Surrogate-model predictions

1. P63/mmc V2GaC(0001) on top of I-42d CuAlSe2(103): surrogate r2SCAN+rVV10 (remark: this method failed a lab check: work of separation) interfacial work of separation 2.91 J/m²
2. R-3m Bi4Se3(0001) on Pm-3m TiRe(111): surrogate r2SCAN+rVV10 interfacial work of separation 2.75 J/m²
3. Pm-3m LuMg(100) on top of Im-3 IrAs3(100): surrogate r2SCAN+rVV10 (remark: this method failed a lab check: work of separation) interfacial work of separation 3.79 J/m²
4. Bi(0001) on BaF2(110) (fluorite structure): surrogate r2SCAN+rVV10 (remark: this method failed a lab check: a work of adhesion's change between two substrates) interfacial work of separation 0.2 J/m²
5. I-43d Y2C3(100) on top of Cmcm ZrSi2(010): surrogate r2SCAN+rVV10 interfacial work of separation 2.64 J/m²
6. Cmcm CaAg(111) on top of Pm-3m SrMg(100): surrogate r2SCAN+rVV10 interfacial work of separation 1.27 J/m²
7. P63/mmc Tc(10-10) on top of Pbcn Rh2S3(100): surrogate r2SCAN+rVV10 (remark: this method failed a lab check: work of separation) interfacial work of separation 3.05 J/m²
8. P6/mmm TaB2(0001) on top of Pnma Pd3B(001): surrogate r2SCAN+rVV10 interfacial work of separation 4.38 J/m²
9. CuAu(101) on OsO2(101) (rutile structure): surrogate r2SCAN+rVV10 (remark: this method has passed no lab check, and failed one on pairs that react) interfacial work of separation 1.62 J/m²
10. C2/m Zn2V2O7(110) on top of P-421m BaSe3(100): surrogate r2SCAN+rVV10 interfacial work of separation 0.63 J/m²
11. P4/nmm TmOI(001) on top of R-3m CdCN2(11-20): surrogate r2SCAN+rVV10 interfacial work of separation 0.29 J/m²
12. I4/mmm ZrAl3(001) on top of R-3c LaCuO3(01-12): surrogate r2SCAN+rVV10 interfacial work of separation 6.58 J/m²
13. Pm-3n Mo3Ge(110) on top of P63/mmc Re(10-11): surrogate r2SCAN+rVV10 interfacial work of separation 5.49 J/m²
14. I4/mmm ZrH2(112) on Fm-3m Co2MnGa(110): surrogate r2SCAN+rVV10 interfacial work of separation 2.92 J/m²
15. P63/mmc Co(10-10) on top of Pm-3m PrCd(100): surrogate r2SCAN+rVV10 interfacial work of separation 3.55 J/m²
16. Pm-3m Ni3Ge(111) on top of P63/mmc AuSn(0001): surrogate r2SCAN+rVV10 interfacial work of separation 2.48 J/m²
17. P-3m1 MgBe2N2(10-11) on top of Pa-3 RuS2(100): surrogate r2SCAN+rVV10 interfacial work of separation 0.74 J/m²
18. Amm2 BaTiO3(010) on top of Cc Ga2Se3(010): surrogate r2SCAN+rVV10 interfacial work of separation 1.08 J/m²
19. Fm-3m Pb(100) on top of R-3m CaCN2(11-20): surrogate r2SCAN+rVV10 (remark: this method failed a lab check: work of separation) interfacial work of separation 0.43 J/m²
20. F-43m ZnTe(110) on top of R-3 NiTiO3(0001): surrogate r2SCAN+rVV10 interfacial work of separation 0.66 J/m²
21. Pm-3m SrHg(100) on top of P-4m2 InGaP2(001) [zincblende (100)]: surrogate r2SCAN+rVV10 (remark: this method failed a lab check: work of separation) interfacial work of separation 1.85 J/m²
22. P42/mnm MoO2(100) on P-6m2 TaN(10-10): surrogate r2SCAN+rVV10 interfacial work of separation 1.43 J/m²
23. Pa-3 PdAs2(110) on top of Pm-3m YZn(110): surrogate r2SCAN+rVV10 interfacial work of separation 2.88 J/m²
24. Pm-3m HfRu(111) on top of Fm-3m Au(100): surrogate r2SCAN+rVV10 interfacial work of separation 3.49 J/m²